ML estimates for real and hypothetical materials:

At the ML-HSE06+SOC level, In0.75Ga0.25As0.5625P0.4375/AlAs0.4375Sb0.5625 on InP(001) (remark: this method failed a lab check) shows a hole barrier from the first layer into the second of -0.21 eV.
According to ML-HSE06+SOC, the AlGaAs (Al content 12.5%)/SiGe (Ge content 90.625%) heterojunction on Ge(110) (remark: this method failed a lab check) has a hole barrier from the first layer into the second of -0.61 eV.